A fitted model's guesses for real and hypothetical materials:

[ML-r2SCAN with HSE06 band edges] Li2CdGeO4 (space group I-42m, #121), vacancy on the Cd sublattice (V(Cd)) (remark: further charges may be stable): charge-state transition level (-1/0) referenced to the VBM = 1.45 eV
[ML-r2SCAN with HSE06 band edges] Si(BO3)F (space group R3, #146), vacancy on the F sublattice (V(F)) (remark: further charges may be stable): charge-state transition level (-1/0) referenced to the VBM = 5.99 eV
[ML-r2SCAN with HSE06 band edges] RbAgC2 (space group P4/mmm, #123), vacancy on the C sublattice (V(C)) (remark: further charges may be stable): charge-state transition level (-1/0) referenced to the VBM = 2.66 eV
[ML-r2SCAN+rVV10 with HSE06 band edges] Ga4Sb3P (space group P-43m), Mg on Ga's site (remark: further charges may be stable): charge-state transition level (-1/0) referenced to the VBM = 0.03 eV
[ML-r2SCAN with HSE06 band edges] melilite-type Ba2MgGe2O7, substitutional Pd on the Ge site (Pd(Ge)) (remark: further charges may be stable): charge-state transition level (-1/0) referenced to the VBM = 3.18 eV
[ML-r2SCAN with HSE06 band edges] BeP2 (space group C2/c, #15), substitutional Ge on the P site (Ge(P)) (remark: further charges may be stable): charge-state transition level (-1/0) referenced to the VBM = 0.55 eV
[ML-r2SCAN+rVV10 with HSE06 band edges] CsAsSe2 (space group Pbca, #61), substitutional Sn on the As site (Sn(As)) (remark: further charges may be stable): charge-state transition level (-1/0) referenced to the VBM = 0.79 eV
[ML-r2SCAN+rVV10 with HSE06 band edges] MgSnAsP (space group I212121, #24), substitutional W on the Sn site (W(Sn)) (remark: further charges may be stable): charge-state transition level (-1/0) referenced to the VBM = 1.57 eV
[ML-r2SCAN+rVV10 with HSE06 band edges] NiAl2Te4 (space group P4/nbm), Te on Al's site (remark: further charges may be stable): charge-state transition level (-1/0) referenced to the VBM = 0.93 eV
[ML-r2SCAN with HSE06 band edges] LaCuOS (space group P4/nmm), N on S's site (remark: further charges may be stable): charge-state transition level (-1/0) referenced to the VBM = 0.91 eV
[ML-DFT (r2SCAN)] TiSiO4 (space group I41/amd), La on Ti's site (remark: further charges may be stable): charge-state transition level (-1/0) referenced to the VBM = 0.87 eV
[ML-hybrid DFT (HSE06)] ordered In0.2Al0.8Sb (space group Imm2, #44), substitutional Cd on the In site (Cd(In)) (remark: further charges may be stable): charge-state transition level (-1/0) referenced to the VBM = 0.02 eV
[ML-r2SCAN with HSE06 band edges] Tm3ScS6 (space group F222, #22), substitutional N on the S site (N(S)) (remark: further charges may be stable; 4f levels left out): charge-state transition level (-1/0) referenced to the VBM = 0.33 eV
[ML-hybrid DFT (HSE06)] Y2(CO3)3 (space group I213, #199), substitutional Mg on the Y site (Mg(Y)) (remark: further charges may be stable): charge-state transition level (-1/0) referenced to the VBM = 1.21 eV
[ML-hybrid DFT (HSE06)] Cu2CdSiTe4 (space group Pmn21, #31), antisite Cu on the Si sublattice (Cu(Si)) (remark: further charges may be stable): charge-state transition level (-1/0) referenced to the VBM = 0.14 eV
[ML-r2SCAN with HSE06 band edges] Ca2Al2Hf2O9 (space group Pbcn, #60), antisite Hf on the Al sublattice (Hf(Al)) (remark: further charges may be stable): charge-state transition level (-1/0) referenced to the VBM = 5.84 eV